The following values are all machine-learning estimates of the named functional's results, rather than calculations or measurements. Some random noise has been added.

As for a germanium-site vacancy paired with an oxygen-for-germanium substitution (V_Ge–O_Ge) in zinc blende Si0.5Ge0.5 (F-43m, alloy with ordered site occupancy), the pairing energy for neutral pair from neutral constituents (energy cost of separating the pair) with ML-estimated HSE06 comes out at about 2.10 eV.
For diamond cubic Si containing an extra Zn atom between lattice sites attached to a complex of one vacancy and two N on adjoining lattice sites (remark: all defects neutral), the ML-estimated HSE06 interstitial-to-cluster binding energy is 3.81 eV.
For reference, the ML-estimated HSE06 complex binding energy for neutral defects (positive means attraction) for Ag on Ge's site next to Zn on Si's site in zinc-blende SiGe (F-43m, an ordered alloy) is about 0.40 eV.
System: an Au–Cu defect pair (Au_{Si}–Cu_{i}) in zinc-blende SiGe (F-43m, an ordered alloy); functional: ML-estimated HSE06; pairing energy (neutral pair from neutral constituents, > 0 is attractive): about 1.1 eV.
Modelling a substitutional Ru dopant paired with Au in an interstitial position in Si (silicon) with ML-estimated HSE06, one finds that the Eb (neutral defects, energy cost of separating the pair) is about 1.93 eV.
ML-estimated HSE06 predicts the incremental binding energy (separate cluster and interstitial minus the combined complex, all neutral) for a single Au interstitial trapped by a vacancy whose nearest neighbours include two Ga in silicon-I to be about 4.91 eV.
ML-estimated HSE06 | a pair made of substitutional Sc on the Ge site and a Na interstitial defect (Sc_Ge–Na_i) in zinc blende Si0.5Ge0.5 (alloy in an ordered configuration) | binding energy (positive if they attract) (between neutral defects) | about 1.40 eV
In this work, the E_bind for neutral defects (positive means attraction) for the ruthenium–carbon complex (Ruᵢ–C_Ge) in Ge at the ML-estimated HSE06 level is 0.92 eV.
For the sequential binding energy (energy with which the preformed neutral cluster holds one further neutral interstitial) of the complex formed when interstitial W joins the vacancy-dopant cluster BiV in silicon, ML-estimated HSE06 yields about 3.25 eV.
Checked the ML-estimated HSE06 neutral-interstitial binding energy for interstitial O bound to a vacancy decorated with two Bi on adjacent substitutional sites in diamond cubic Si (Fd3̄m) and got 2.3 eV.
When the Hf-Al pair (Hf_i–Al_i) in diamond-cubic Ge (Fd-3m) is treated with ML-estimated HSE06, the association energy (energy released on pairing) for neutral defects is 1.3 eV.
Checked the ML-estimated HSE06 binding energy of the complex (neutral pair from neutral constituents, energy released on pairing) for Y at a substitutional site adjacent to Te at a substitutional site (YSi–TeSi) in diamond cubic Si and got about 2.80 eV.
In the case of a S-for-Si substitution next to interstitial H in zinc blende Si0.5Ge0.5 (an ordered alloy), the binding energy of the complex (neutral pair from neutral constituents, positive if bound) from ML-estimated HSE06 is 1.93 eV.
If you need the binding energy (positive if they attract) (between neutral defects) for the antimony–hydrogen complex (Sb(Ge)–H(Ge)) in germanium, ML-estimated HSE06 gives 1.22 eV.
The ML-estimated HSE06 value of the vacancy-dopant cluster binding energy (amount by which the neutral cluster lies below all its isolated neutral parts) for the Sb3AlV cluster in germanium is about 5.3 eV.
